Estimated by a model fitted to DFT

Q: What does ML-estimated HSE give for Zr on W's site next to interstitial C in 2H-WSe2 (P63/mmc)?
A: The association energy for Fermi energy at the valence band edge (energy released on pairing) is 1.52 eV.

Q: What does surrogate HSE give for As on O's site next to Sc on Ti's site in rutile TiO2 (P42/mnm)?
A: The association energy for Fermi energy at mid-gap (energy released on pairing) is 0.57 eV.

Task: estimate the surrogate HSE result for zinc on the oxygen site paired with a zinc self-interstitial in wurtzite ZnO (P6₃mc) (remark: shallow levels aren't counted).
Answer: double donor level (2+/+) above Ev 2.36 eV

Q: What does surrogate r²SCAN give for Feᵢ diffusion in monoclinic HfO₂ (P2₁/c) (+1 charge state)?
A: The migration barrier is 2.86 eV.

Q: What does ML-estimated HSE give for rhenium incorporated on the magnesium sublattice paired with scandium incorporated on the magnesium sublattice in MgO (Fm3̄m)?
A: The association energy for neutral defects (energy released on pairing) is 1.15 eV.

Q: What does surrogate HSE give for scandium incorporated on the lanthanum sublattice paired with strontium incorporated on the lanthanum sublattice in A-type La₂O₃ (remark: shallow levels aren't counted)?
A: The donor level (+/0) above Ev is 0.66 eV.

Q: What does estimated HSE give for iron incorporated on the indium sublattice paired with a vacancy on the oxygen sublattice in bixbyite In₂O₃ (Ia3̄) (remark: shallow levels aren't counted)?
A: The double donor level (2+/+) above Ev is 1.33 eV.

Task: estimate the surrogate HSE result for diffusion of oxygen-site chlorine via oxygen vacancies in zircon-type ZrSiO₄ (I4₁/amd) (+1 charge state).
Answer: migration barrier 4.27 eV

Task: estimate the ML-predicted HSE result for strontium incorporated on the silicon sublattice paired with a vacancy on the oxygen sublattice in α-quartz SiO₂.
Answer: association energy for Fermi energy at the valence band edge (energy released on pairing) 2.26 eV

Task: estimate the ML-r²SCAN result for Sr migration by the vacancy mechanism in TiSi2 (Fddd) (C54, on Ti's site, paired with a vacancy of Ti).
Answer: migration barrier 3.72 eV

Task: estimate the ML-estimated HSE result for a nitrogen self-interstitial paired with a nickel interstitial in wurtzite AlN (P6₃mc) (remark: shallow levels aren't counted).
Answer: triple donor level (3+/2+) above Ev 0.19 eV

Task: estimate the ML-estimated HSE result for B on Si's site next to interstitial Be in diamond cubic Si (Fd-3m).
Answer: association energy for B_Si⁻ + Beᵢ⁰ → (B_Si–Beᵢ)⁻ (energy released on pairing) 0.22 eV

Task: estimate the surrogate HSE result for barium incorporated on the aluminum sublattice paired with lithium incorporated on the aluminum sublattice in α-Al₂O₃.
Answer: association energy for Ba_Al⁰ + Li_Al⁻ → (Ba_Al–Li_Al)⁻ (energy released on pairing) 1.75 eV

Task: estimate the estimated r²SCAN result for diffusion of carbon-site gold via carbon vacancies in 3C-SiC (F4̄3m) (+1 charge state).
Answer: migration barrier 5.02 eV

Task: estimate the ML-HSE result for antimony incorporated on the silicon sublattice paired with titanium incorporated on the silicon sublattice in beta-Si₃N₄.
Answer: association energy for Sb_Si⁺ + Ti_Si⁰ → (Sb_Si–Ti_Si)⁺ (energy released on pairing) 0.07 eV

Task: estimate the surrogate HSE result for silicon incorporated on the gallium sublattice paired with tantalum incorporated on the gallium sublattice in beta-Ga₂O₃ (remark: shallow levels aren't counted).
Answer: double donor level (2+/+) above Ev 3.55 eV

Task: estimate the ML-estimated HSE result for lithium incorporated on the zirconium sublattice paired with strontium incorporated on the zirconium sublattice in monoclinic ZrO₂ (P2₁/c) (remark: shallow levels aren't counted).
Answer: transition level (−/3−) above Ev 1.66 eV

Q: What does surrogate HSE give for Si on Ga's site next to interstitial O in wurtzite GaN (P63mc) (remark: shallow levels aren't counted)?
A: The transition level (+/−) above Ev is 2.28 eV.

Task: estimate the ML-predicted HSE result for fluorine incorporated on the oxygen sublattice paired with titanium incorporated on the zirconium sublattice in ordered Hf₀.₅Zr₀.₅O₂ (Pc) (ordered alloy structure) (remark: shallow levels aren't counted).
Answer: double donor level (2+/+) above Ev 0.51 eV

Task: estimate the ML-estimated r²SCAN result for diffusion of selenium-site sulfur via selenium vacancies in zinc-blende ZnSe (F4̄3m) (-2 charge state).
Answer: migration barrier 2.46 eV

Q: What does ML-HSE give for strontium incorporated on the yttrium sublattice paired with an oxygen self-interstitial in cubic Y₂O₃ (Ia3̄) (remark: shallow levels aren't counted)?
A: The transition level (−/3−) above Ev is 2.37 eV.

Task: estimate the estimated HSE result for Pdᵢ diffusion in rhombohedral YOF (R3̄m) (neutral).
Answer: migration barrier 1.22 eV

Task: estimate the ML-estimated HSE result for Nb migration by the interstitial mechanism in BN (F-43m) (zinc-blende, charge 0).
Answer: migration barrier 2 eV

Q: What does ML-predicted r²SCAN give for Sbᵢ diffusion in bulk 2H-WS₂ (P6₃/mmc) (neutral)?
A: The migration barrier is 0.92 eV.